Values estimated by a neural network for known or invented materials (not first-principles results):

ML-DFT (r2SCAN) predicts that the AgNiO$_{3}$(130) surface (space group Cmmm) has a surface energy per unit area of 0.9 J/m².
ML-r2SCAN+rVV10 predicts that S$_{3}$Sb$_{2}$Sr$_{4}$Zn$_{2}$ (space group P$\bar{3}$m1) (remark: without LO-TO splitting) has a highest-frequency Γ mode without LO–TO splitting of 286 cm⁻¹.
ML-DFT (r2SCAN) predicts that GeNb$_{4}$O$_{12}$ (space group P2$_{1}$) has a static relative permittivity of 40.
ML-DFT (r2SCAN) predicts that melt-quenched amorphous B$_{14}$Co$_{8}$Ni$_{78}$ (remark: a learned potential made the glass) has a ΔE$_{f}$ of 0.0 eV/atom.
ML-r2SCAN+U+rVV10 gives O$_{5}$PaV (space group P2$_{1}$/c) (remark: without LO-TO splitting) a highest-frequency Γ mode without LO–TO splitting of 973 cm⁻¹.
ML-r2SCAN+rVV10 predicts that amorphous Si75La18Y7 oxide (remark: a learned potential made the glass) has a ρ of 3.3 g/cm³.
ML-r2SCAN+rVV10 predicts that the (100) surface of Rb2Sn5As6 (space group I-43m) (from the bulk band edges) has an ionization energy of 3.9 eV.
ML-DFT (r2SCAN) gives the IrO$_{5}$S(010) surface (space group P2/c) a surface energy per unit area of 0.5 J/m².